{"compound": "MgSiAs2 (magnesium silicon arsenide)", "space_group": "I-42d", "system": "(110) face", "method": "an ML model of the study of adsorption in HSE06+D4 (starting from r2SCAN+rVV10's structures)", "ΔE_ads of O (HSE06-D4) [eV]": -0.05}